A fitted model's guesses for possibly hypothetical materials

Task: estimate the ML-DFT-r2SCAN result for tetragonal Ir2SrP2 (space group I4/mmm).
Answer: orientation-averaged linear expansion coefficient α(300 K) 12 ×10⁻⁶ K⁻¹

Q: What does ML-r2SCAN+rVV10 with HSE06 band edges give for NiAl(110) on Sc2Si2O7(110) (thortveitite structure)?
A: The n-SBH is 1.8 eV.